Surrogate-model predictions

Calculations on the Sn-H pair (Sn_Hf–H_i) in monoclinic HfO2 with ML-predicted hybrid DFT (HSE06) (remark: shallow levels aren't counted) yield a (+/-) thermodynamic transition level above the valence band edge of 3.9 eV.

Calculations on interstitial Pt diffusion in Te1 Zn1 (q=+1) with ML-DFT (r2SCAN) yield a migration barrier of 0.42 eV.